Formula & Symmetry & Functional & Remark & Highest-frequency Γ mode without LO–TO splitting [cm^-1] \\
\hline
rhombohedral Nb2 Ru3 Sn2 & R3m, No. 160 & ML-r²SCAN & without LO-TO splitting & 239 \\
monoclinic ordered YMnMo$_{0.5}$W$_{0.5}$O$_{6}$ & Cc, No. 9 & ML-r2SCAN+U & without LO-TO splitting & 880 \\